crystal; symmetry; method; surface energy [J/m²]
(001)-oriented orthorhombic CaRh2Ga4 surface; Fddd; ML-r²SCAN; 1.15